1. bilayer ZnAu2S4 (space group 160): ML-r2SCAN+rVV10 (remark: this method failed a lab check) work of separation 0.340 J/m²
2. BL TaFeSe3: ML-r2SCAN+rVV10 (remark: this method failed a lab check) work of separation 0.315 J/m²
3. BL MnBi2Te4: ML-r2SCAN+rVV10 (remark: this method failed a lab check) work of separation 0.301 J/m²
4. BL InNH3F3: ML-r2SCAN+rVV10 (remark: this method failed a lab check) work of separation 0.532 J/m²
5. BL PbF4: ML-r2SCAN+rVV10 (remark: this method failed a lab check) work of separation 0.437 J/m²
6. BL ZrTe3: ML-r2SCAN+rVV10 (remark: this method failed a lab check) work of separation 0.376 J/m²
7. BL FeCl2: ML-r2SCAN+rVV10 (remark: this method failed a lab check) work of separation 0.207 J/m²
8. BL Cu3Se2O6Cl2: ML-r2SCAN+rVV10 (remark: this method failed a lab check) work of separation 0.270 J/m²